Machine-learning estimates, not calculations

At the estimated r2SCAN level, interstitial Ge atoms, q = +4 in fluorite CaF2 shows a migration barrier of 2.45 eV. At the surrogate HSE06 level, the interstitial Sb atom in charge state +1 in MoS2 (bulk 2H) shows a diffusion barrier of 0.9 eV. According to surrogate HSE06, a complex of interstitial hydrogen and a nitrogen interstitial in wurtzite ZnO (P63mc) has a binding energy (positive if they attract) (H_i(+1) + N_i(0) → H_i–N_i(+1)) of 0.74 eV. At the ML-predicted HSE06 level, Ti on Si's site next to interstitial N in diamond cubic Si (remark: shallow levels aren't counted) shows a transition level above valence band (0/-1) of 0.81 eV. According to ML-HSE06, the Si_i defect immediately neighbouring As substituting for Si in α-quartz SiO2 (remark: shallow levels aren't counted) has a transition level above valence band (+1/-1) of 5.89 eV. According to surrogate HSE06, the N_O-Sb_Ga complex in beta-Ga2O3 (C2/m) has a binding energy of the complex formed via N_O(-1) + Sb_Ga(+2) → N_O–Sb_Ga(+1) of 1.64 eV. At the ML-predicted HSE06 level, Li on Hf's site next to interstitial H in monoclinic HfO2 (P21/c) (remark: shallow levels aren't counted) shows a transition level above valence band (+1/0) of 0.77 eV. At the ML-HSE06 level, the Re_Zr-Sr_Hf pair in Hf0.5Zr0.5O2 in hafnia's polar orthorhombic form, with Hf and Zr in alternate (001) planes (remark: shallow levels aren't counted) shows a +2/+1 charge-state transition energy above the VBM of 0.55 eV.